Properties predicted by machine learning for materials that may not exist (not first-principles results):

A magnesium vacancy in monoclinic Mg$_3$Sb$_2$Se$_6$ [C2/m] was studied in ML-r²SCAN with HSE06 band edges (remark: further charges may be stable), where its (0/−1) thermodynamic transition level above the valence band edge equals 0.00 eV.
Within ML-r²SCAN, Ir$_3$Si on an a-HfSiO$_4$ substrate (remark: a learned potential made the glass; this method failed a lab check) is found to have a metal gate effective work function of 4.98 eV.
amorphous Ge$_{65}$Te$_{18}$Se$_{13}$Sb$_4$ was studied in ML-r²SCAN+rVV10 (remark: a learned potential made the glass), where its elastic modulus equals 45.7 GPa.
Within ML-RPBE, the (203) surface of Ag4ZnIn [Pnma] is found to have a workfunction of 4.15 eV.
Within ML-r²SCAN+rVV10, monoclinic Tl$_2$PuS$_3$ [P2$_1$/m] is found to have a hole eff. mass of 1.04 m₀.
Within ML-r²SCAN+rVV10, a tetragonal In(110)/trigonal La$_2$O$_2$Se(0001) junction (remark: this method failed a lab check) is found to have an interfacial work of separation of 0.58 J m-2.
tetragonal Ti$_5$GaBIr$_6$Pd [I$\bar{4}$m2] was studied in ML-GGA-PBEsol, where its shear modulus G equals 104 GPa.
amorphous Sn66Zr34 oxide was studied in ML-r²SCAN (remark: a learned potential made the glass), where its static dielectric constant equals 16.7.
Within ML-r²SCAN, a neutral N vacancy in Mn3Ga2N [P4132] (N-rich) is found to have an E$_{form}$ of 1.42 eV.
Within ML-r²SCAN+U, monoclinic Ca$_{16}$RuSi$_7$O$_{32}$ [Cm] is found to have an E$_f$ of -3.25 eV per atom.
amorphous Nb78Li14Ta8 oxide was studied in ML-r²SCAN (remark: a learned potential made the glass), where its static dielectric constant equals 22.7.
Within ML-r²SCAN, a dilute Ru impurity in hexagonal zirconium (Zr) [P6$_3$/mmc] is found to have a ΔH$_{sol}$ (elemental solute reference) of 0.43 eV.